ML-r2SCAN gives YTi6Co2AuO13 (space group Cm) an atomization energy per atom of 6.36 eV per atom.